Compound	Space group	System	Theory	Remark	(1+/0) charge transition level above the VBM [eV]
PbCuSeF	P4/nmm	Se vacancy	ML-hybrid DFT (HSE06)	further charges may be stable	0.53
Ti2Ni2AlSb	I-42d	C_Sb	ML-hybrid DFT (HSE06)	further charges may be stable	0.25
ZIS	Fd-3m	Li_Zn	ML-hybrid DFT (HSE06)	further charges may be stable	0.24
boron arsenide	F-43m	H_i	ML-r2SCAN with HSE06 band edges	further charges may be stable	0.72
indium(III) arsenide	P6_3mc	In_i	ML-r2SCAN+rVV10 with HSE06 band edges	further charges may be stable	0.42
Mg2Zn3SeS4	I-4m2	Sn on Zn's site	ML-r2SCAN with HSE06 band edges	further charges may be stable	1.81
BaAs2O6	Cc	N_O	ML-r2SCAN with HSE06 band edges	further charges may be stable	0.98
ordered Zn0.5Cd0.5Te	R3m	Al_Zn	ML-hybrid DFT (HSE06)	further charges may be stable	1.73